Estimates, from a fitted model

For each compound: ML-estimated band gap [eV]; ML-estimated bulk modulus [GPa]
Rb1.824Cs0.096O0.96N0.12 is 1.52 23
Ge0.1Sn0.9S2 is 2.37 26
VFe0.92Ru0.08Sb is 0.42 120
WZnCaBaS6 is 2.14 41
NiSi2S2N2 is 2.08 59
CuLuEuS3 is 1.96 60
BiFe0.69In0.31O3 (Pnma, no. 62) is 2.03 110
CuLiBr3 is 2.02 15
Tl0.8In0.9Sn0.1Se2 is 1.74 24
Ba0.99Cs0.01CuSF is 3.24 64
AlNiGd3S7 (P6_3, no. 173) is 1.98 70
Zn4As3 is 0.95 63
Gd3BTeO9 is 4.36 140
NiC1.96O0.04S2N2 is 2.45 21
B2MoO6Pb is 2.50 100
SiAgO2 is 3.55 71